Estimates, from a fitted model

Columns: ML-estimated bandgap [eV]; ML-estimated Debye temperature [K]; ML-estimated thermal conductivity [W m⁻¹ K⁻¹]; ML-estimated Young's modulus [GPa]; ML-estimated volume per atom [Å³]
Ga4Ti0.6Zr0.4O8: 3.8 556 3.17 212 10.92
Cmce As0.03P0.97: 0.32 300 19.6 49.9 19.72
Al4Si2.1C0.9: 1.1 590 7.2 156 16.14
SrCu2SnS2Se2: 1.8 245 0.86 57 23.5
As2Ba3S7: 2.4 220 1.01 41.2 27.3
Al0.18Cd0.82Sb0.45Te0.55: 1.2 178 1.36 45.7 31.7
BeGeSb2 (#122): 0.68 310 20.2 90 24.7
K2TiAg2S4: 2.3 224 0.83 37.2 24.6
K2Sn0.75Ge0.25As2S6: 1.9 211 0.92 28.6 25.8
Sr3Sn(SbSe4)2: 0.9 200 0.450 47.0 28.2
CsSn0.11Ge0.89Br3: 2.4 141 0.425 19.9 36.2
Sc0.85Ga0.15F3: 9.1 482 5.6 117 15.17
Sn0.1SPb0.9: 0.51 199 1.09 70 26.0
Cd0.4Hg0.6Br: 2.9 118 0.487 23.2 29.2
Sc3ReO8: 2.3 542 5.6 204 11.15
KAl5ZnO9: 5.8 543 3.92 122 12.67
In0.53Ga0.47Bi0.04As0.96 (#216): 0.59 269 6.2 84 25.5
Cs0.2ZrTl0.8CuSe3: 0.79 185 0.71 54 24.4
Zn4As6N12S: 3.2 480 9.7 158 13.60
P0.96Sb0.04: 0.57 313 9.5 51 20.6
Sb5ISe7: 1.2 166 0.72 34.5 28.4
LiSmO2: 5.4 413 2.80 136 12.99
ordered Cu2Hg0.5Cd0.5SnS4 (#5): 1.1 250 1.67 64 21.2
Sn0.99In0.02Al0.0012Ga0.0188Te (#225): 0.24 195 2.76 57 31.7